Machine-learning estimates, not calculations

Within surrogate r2SCAN+rVV10, a hexagonal Sc₅Si₃ (101̄0)/cubic NbC (100) junction is found to have a work of separation of 2.65 J/m².

Fm-3m Ag(100) on C2/c GdNbO4(22-1) was studied in surrogate r2SCAN+rVV10 (remark: this method failed a lab check: work of separation), where its work of separation equals 0.84 J/m².